1. FeCs3S3 [P2_1/c]: ML-r2SCAN+rVV10 and HSE06 ion-clamped dielectric constant 3.87
2. TiZnCsOF5 [Imma]: ML-PBE0 ion-clamped dielectric constant 2.45
3. Rb3MoOSe4H [Pmn2_1]: ML-HSE06 ion-clamped dielectric constant 3.81
4. rubidium fluoroborate [Pnma]: ML-r2SCAN high-frequency dielectric constant ε∞ (r2SCAN) 1.86
5. Bi6V6Gd2O27 [P-3]: ML-r2SCAN high-frequency dielectric constant ε∞ (r2SCAN) 5.06
6. HfZn2O4 [C2/m]: ML-r2SCAN ion-clamped dielectric constant 3.87
7. TmTlTe2 [R-3m]: ML-r2SCAN and r2SCAN+rVV10 ion-clamped dielectric constant 9.0
8. PdSO [P2]: ML-PBE0 ion-clamped dielectric constant 8.6
9. Ca3BaS4 [P4/mmm]: ML-r2SCAN ion-clamped dielectric constant 4.57
10. CaMg3S4 [R3m]: ML-r2SCAN high-frequency dielectric constant ε∞ (r2SCAN) 3.74
11. SrBaOCl2 [C2/m]: ML-r2SCAN ion-clamped dielectric constant 2.85
12. SrCa7Mg4O12 [P3m1]: ML-r2SCAN high-frequency dielectric constant ε∞ (r2SCAN) 3.43
13. Bi8La21P3O48 [Pna2_1]: ML-HSE06 ion-clamped dielectric constant 4.21
14. Al7Ni3O13Cl [F-43c]: ML-HSE06 ion-clamped dielectric constant 3.19
15. CsNbAs2O8 [C2/m]: ML-HSE06, on the structure from r2SCAN optical dielectric constant ε∞ calculated with HSE06 2.97
16. Nd2SiO5 [C2/c]: ML-r2SCAN high-frequency dielectric constant ε∞ (r2SCAN) 3.43
17. thorium oxide sulfide [P4/nmm]: ML-HSE06 ion-clamped dielectric constant 6.23
18. lithium ditungstate [Cmc2_1]: ML-HSE06 ion-clamped dielectric constant 4.17
19. FeZn4Cu10Ge5S20 [C2]: ML-r2SCAN and r2SCAN+rVV10 ion-clamped dielectric constant 8.8
20. K3SeS2 [Pbam]: ML-r2SCAN high-frequency dielectric constant ε∞ (r2SCAN) 3.45
21. MgY2O4 [P4_2/ncm]: ML-PBEsol+U ion-clamped dielectric constant 3.89
22. LiMnP [Pnma]: ML-r2SCAN and r2SCAN+rVV10 ion-clamped dielectric constant 10.2
23. Sc2H2BrCl3 [P3m1]: ML-r2SCAN high-frequency dielectric constant ε∞ (r2SCAN) 4.26
24. ScYSe3 [Cmcm]: ML-r2SCAN high-frequency dielectric constant ε∞ (r2SCAN) 8.8